ML estimates for real and hypothetical materials (not simulated directly).

[ML-r2SCAN+rVV10 with HSE06 band edges] Zr3O (10-11) contact on ruthenium monosilicide (110) (remark: this method failed a lab check): n-type barrier height = 0.43 eV
[ML-r2SCAN] GeN2Br2(11-1) (C2/m, monoclinic): ionisation energy = 6.42 eV
[ML-r2SCAN] Tb5Zn4In (P4/mmm, tetragonal): room-temperature resistivity = 51 μΩ cm
[ML-r2SCAN+rVV10] Ca5La2S8 (C2/m): predicted band gap Eg = 2.32 eV